## monoclinic Na2CeF6 [P21/c, No. 14]
ML-r2SCAN+rVV10 results
effective hole mass for density of states calculations: 14.4 mₑ

## monoclinic Cd(NH3)2I2 [C2/m, No. 12]
ML-r2SCAN+rVV10 results
effective hole mass for density of states calculations: 2.73 mₑ

## trigonal PbTiCl6 [P-31c, No. 163]
ML-r2SCAN+rVV10 results
effective hole mass for density of states calculations: 4.4 mₑ

## monoclinic C14H16V2OS [P21, No. 4]
ML-r2SCAN+rVV10 results
effective hole mass for density of states calculations: 13.9 mₑ

## orthorhombic C14F22N2Sn [Cmcm, No. 63]
ML-r2SCAN+rVV10 results
effective hole mass for density of states calculations: 8.8 mₑ

## rhombohedral Cu2Ge6SbNO11 [R-3m, No. 166]
ML-r²SCAN results
effective hole mass for density of states calculations: 11.1 mₑ

## monoclinic Cs2CaCd2Te4 [C2/m, No. 12]
ML-r2SCAN+rVV10 results
effective hole mass for density of states calculations: 1.61 mₑ

## triclinic Y6ScIn9O24 [P-1, No. 2]
ML-r²SCAN results
effective hole mass for density of states calculations: 6.2 mₑ

## orthorhombic C10H10BiN11 [Cmc21, No. 36]
ML-r2SCAN+rVV10 results
effective hole mass for density of states calculations: 8.3 mₑ

## triclinic Li2MnSnS4 [P-1, No. 2]
ML-r2SCAN+U results
effective hole mass for density of states calculations: 5.2 mₑ

## tetragonal strontium magnesium tungstate
ML-r²SCAN results
effective hole mass for density of states calculations: 7.9 mₑ

## cubic Ba3CaAg4S4F4 [I-43m, No. 217]
ML-r²SCAN results
effective hole mass for density of states calculations: 4.4 mₑ

## orthorhombic AgS3I [Pmna, No. 53]
ML-r2SCAN+rVV10 results
effective hole mass for density of states calculations: 2.84 mₑ

## monoclinic LiPrCd3Se2O14 [P21/c, No. 14]
ML-r²SCAN results
effective hole mass for density of states calculations: 7.9 mₑ

## SrVPb3S6 [P1]
ML-r2SCAN+rVV10 results
effective hole mass for density of states calculations: 4.3 mₑ

## tetragonal Pr2Mn2O3Se2 [I4/mmm, No. 139]
ML-r²SCAN results
effective hole mass for density of states calculations: 3.67 mₑ

## tetragonal SrMgBiH [P4/nmm, No. 129]
ML-r²SCAN results
effective hole mass for density of states calculations: 1.33 mₑ

## triclinic NaY(AlH4)4 [P1, No. 1]
ML-r²SCAN results
effective hole mass for density of states calculations: 4.4 mₑ

## trigonal KLi4TaO7 [P321, No. 150]
ML-r²SCAN results
effective hole mass for density of states calculations: 8.5 mₑ

## monoclinic FrSc(SeO4)2 [C2/m, No. 12]
ML-r²SCAN results
effective hole mass for density of states calculations: 7.2 mₑ

## C7H6NAlO3S2 [P212121]
ML-r2SCAN+rVV10 results
effective hole mass for density of states calculations: 7.9 mₑ

## KLaTe4 [P4/nbm]
ML-r²SCAN results
effective hole mass for density of states calculations: 0.98 mₑ

## monoclinic Li2Ca3MgSn2N6 [C2/m, No. 12]
ML-r²SCAN results
effective hole mass for density of states calculations: 1.98 mₑ

## monoclinic Cs2Ge2Se5 [C2/c, No. 15]
ML-r2SCAN+rVV10 results
effective hole mass for density of states calculations: 5.4 mₑ

## trigonal SiTeS [P-3m1, No. 164]
ML-r2SCAN+rVV10 results
effective hole mass for density of states calculations: 2.59 mₑ

## tetragonal BiC2N2Cl5 [P4, No. 75]
ML-r2SCAN+rVV10 results
effective hole mass for density of states calculations: 10.6 mₑ

## Sn4H4O4N2 [P21/c]
ML-r2SCAN+rVV10 results
effective hole mass for density of states calculations: 2.40 mₑ

## orthorhombic Ba3Sr4Ge12Se9O10 [Pmn21, No. 31]
ML-r2SCAN+rVV10 results
effective hole mass for density of states calculations: 2.85 mₑ

## K4(CN)2S [Pbam]
ML-r²SCAN results
effective hole mass for density of states calculations: 7.2 mₑ

## orthorhombic Nd3MnS6 [Cmc21, No. 36]
ML-r²SCAN results
effective hole mass for density of states calculations: 4.6 mₑ

## Ag2CoGeSe4 [Pc]
ML-r²SCAN results
effective hole mass for density of states calculations: 1.75 mₑ

## Mg2CdAs2 [Pmma]
ML-r2SCAN+rVV10 results
effective hole mass for density of states calculations: 0.86 mₑ